Surrogate-model predictions

compound; method; remark; work of separation [J/m²]
film of Ru7B3(11-20) on AlTaO4(010); ML-predicted r2SCAN+rVV10; this method failed a lab check: work of separation; 1.81
film of Y2C(10-14) on CoGe2(111); ML-predicted r2SCAN+rVV10; -; 2.59